Estimates, from a fitted model

# ML-estimated φ [electronvolts]; ML-estimated formation enthalpy [eV/atom]; ML-estimated highest zone-center phonon frequency [meV]
NbSeF3: 5.44 -2.54 81
Tc0.94La0.06: 4.08 0.01 34
B0.92Si0.08 (#166): 5.31 -0.05 140
NdB2.348O3.522: 4.09 -2.81 180
RhO (Pnma): 5.25 -0.70 64
HfO: 3.85 -2.80 59
Mg1.56Sn0.44N2: 4.21 -0.68 90
ZrS0.47Se1.53 (#164): 5.30 -1.57 38